1. NbZnLiO₄ (1 1 0) surface [P4₃22, No. 95], from the bulk band edges: ML-HSE06 ionization potential (IP) 7.58 eV
2. GaAgCa₂Te₄ [I4̄2m, No. 121]: ML-r2SCAN+rVV10 bulk modulus 34.2 GPa
3. Lu₂BaO₄ [Pnma, No. 62], Lu self-interstitial, in the growth regime where the defect forms most readily: ML-r2SCAN with HSE06 band edges (remark: further charges may be stable) E_form (EF at midgap) 2.13 eV
4. BiSe [P6₃/mmc, No. 194]: ML-r²SCAN αV/3 at 300 K 18.3 ×10⁻⁶ K⁻¹
5. In₀.₀₆₂₅Al₀.₉₃₇₅As₀.₅P₀.₅/Al₀.₆₂₅Ga₀.₃₇₅As₀.₆₈₇₅Sb₀.₃₁₂₅ heterostructure, pseudomorphic on GaAs(110): ML-HSE06 + spin-orbit coupling (remark: this method failed a lab check) CBM of the second layer relative to the first layer 0.13 eV
6. rhombohedral RbNdS₂ (101̄4)/monoclinic Ta₂O₅ (111): ML-r2SCAN+rVV10 with HSE06 band edges (remark: 4f levels left out) VBM of the film relative to the substrate 2.18 eV
7. Zn₁₂Cu₃Mn (2 0 1) surface [P4/mmm, No. 123]: ML-r²SCAN electron work function 4.46 eV
8. WZrCa₂O₆ [P2₁/c, No. 14]: ML-r2SCAN+U effective mass (holes) 5.5 m_0
9. HfO2 [P42/nmc], N on O's site, in the growth that favours it most: ML-r2SCAN with HSE06 band edges (remark: further charges may be stable) E_form (EF at midgap) 1.02 eV
10. Sn₂MgBaO₆ [C2/m, No. 12], H interstitial: ML-DD-RSH-CAM (remark: further charges may be stable) (0/1-) CTL above the VBM 5.96 eV
11. Al₂O₃-Ta₂O₅-SiO₂-Y₂O₃ glass (molar ratio 41.9:22.2:29.1:6.8): ML-HSE06 (remark: a learned potential made the glass) estimated bandgap with tail states 5.09 eV
12. Fe₁₀NiO₁₆ [Ama2, No. 40]: ML-r2SCAN+U effective mass (holes) 3.22 m_0
13. AuSb2S2 [P21/m]: ML-r2SCAN+rVV10 bulk modulus 27.0 GPa
14. Mg₂BaI₆ [P3̄1m, No. 162]: ML-r2SCAN+rVV10 effective mass (holes) 1.69 m_0
15. HfFeTe₂ (0 1 0) surface [Pmna, No. 53]: ML-r²SCAN electron work function 4.49 eV
16. two-layer HfSiTe₄: ML-r2SCAN+rVV10 (remark: this method failed a lab check) work of separation 0.336 J/m²
17. hexagonal Na₃P (0001) on top of antiperovskite Sr₃BiN (110): ML-r2SCAN+rVV10 (remark: this method failed a lab check) work of separation 0.90 J/m²
18. Ca3ThZr2N6 [C2/m], (11-2) surface, from the bulk band edges: ML-r²SCAN ionization potential (IP) 3.28 eV
19. Ni2InSb3 [Pm], (010) surface: ML-r2SCAN+rVV10 electron work function 4.58 eV
20. Nb₃Pt/AlGaN₂ (0001) Schottky junction: ML-r2SCAN with HSE06 band edges (remark: this method failed a lab check) electron barrier height 1.11 eV
21. CdZn3Te4 [P-43m], F on Te's site, in the growth that favours it most: ML-r2SCAN+rVV10 with HSE06 band edges (remark: further charges may be stable) E_form (EF at midgap) 1.75 eV
22. La₂O₃-ZrO₂-SrO glass (molar ratio 61.3:25.8:12.9): ML-r2SCAN+rVV10 (remark: a learned potential made the glass) ΔE_form -3.65 eV per atom
23. Ni₂Sn₃AsPt₂ [R3m, No. 160]: ML-r²SCAN shear modulus 41.8 GPa
24. β-Al₀.₅In₀.₂₅Ga₁.₂₅O₃/β-Ga₀.₅Al₁.₅O₃ heterostructure, pseudomorphic on β-Ga₂O₃(2̄01): an ML model of a dielectric-dependent hybrid + spin-orbit coupling (remark: this method failed a lab check) CBM of the second layer relative to the first layer 0.92 eV
25. Cu₂Si₂O₅F₂ [P4̄, No. 81], 300 K: ML-r²SCAN κL (isotopically pure) 2.78 W/(m·K)
26. Ti₂Ca₅N₆ [C2/m, No. 12]: ML-r²SCAN effective mass (holes) 1.81 m_0
27. Si₀.₅₁Al₀.₃₉Zr₀.₁O₀.₅₂N₀.₈₅ glass: ML-r2SCAN+rVV10 (remark: a learned potential made the glass) Young's modulus 188 GPa
28. trigonal Ti₂O (0001) on a tetragonal BAsO₄ (100) substrate: ML-r2SCAN+rVV10 with HSE06 band edges (remark: this method failed a lab check) electron barrier height 2.11 eV
29. SnIn₂FeO₆ (1 0 1) surface [Ibca, No. 73]: ML-r²SCAN ionization potential (IP) 4.26 eV
30. Sn₂PdCuBa₂ [P6̄m2, No. 187]: ML-r²SCAN estimated energy gap 0.00 eV
31. Nb₃In/GaN (101̄0) Schottky junction: ML-r²SCAN specific interface energy γi 1.00 J/m²
32. delafossite PtCoO₂ (0001) on top of rhombohedral LaAlO₃ (112̄0): ML-r2SCAN+rVV10 (remark: this method failed a lab check) work of separation 2.75 J/m²